Machine-learning estimates, not calculations

compound	functional	remark	interface separation energy [J/m²]
Fm-3m Ag(100) covered by Cmcm CaTi2O4(001)	estimated r2SCAN+rVV10	-	1.62
Fm-3m LiBr(100) covered by P4/nmm WO3(001)	estimated r2SCAN+rVV10	-	0.3
Pnma SrRuO3(010) covered by P6_3/mmc Dy(10-10)	estimated r2SCAN+rVV10	-	5.12
Pm-3n V3Si(110) on P4/mcc NbTe4(110)	estimated r2SCAN+rVV10	-	3.55
P-6m2 MoP(10-11) on Cmcm HfSi2(021)	estimated r2SCAN+rVV10	-	3.03
P4/nmm LaCuOSe(100) covered by I-43m Pd16S7(110)	estimated r2SCAN+rVV10	this method failed a lab check: work of separation	1.57
P-3m1 MgBr2(0001) covered by Cmcm SrSn(010)	estimated r2SCAN+rVV10	this method failed a lab check: work of separation	0.36
F-43m ZnSe(110) covered by P6_3/mcm Hf5Si3(10-10)	estimated r2SCAN+rVV10	this method failed a lab check: work of separation	2.22
P6_3/mmc CuS(0001) covered by Fm-3m Al(111)	estimated r2SCAN+rVV10	-	1.57
P6/mmm LaGa2(0001) on P63/mcm Ta5N6(0001)	estimated r2SCAN+rVV10	-	2.17
R-3m Ti5Al2C3(0001) on Pm-3m ScPt3(111)	estimated r2SCAN+rVV10	-	4.8
P4_2/nmc ZrO2(100) covered by Fd-3m YRh2(100)	estimated r2SCAN+rVV10	this method failed a lab check: work of separation	2.19
F-43m CdS(110) covered by I-42d AgAlS2(101)	estimated r2SCAN+rVV10	-	0.91
Fm-3m GeTe(111) on Pnma MgB4(100)	estimated r2SCAN+rVV10	-	0.89
P-3m1 SrMg2Bi2(10-11) covered by P6_3/mmc Ru(0001)	estimated r2SCAN+rVV10	this method failed a lab check: work of separation	1.79
Fm-3m CaS(100) on I4/mmm Ba2PbO4(001)	estimated r2SCAN+rVV10	-	0.57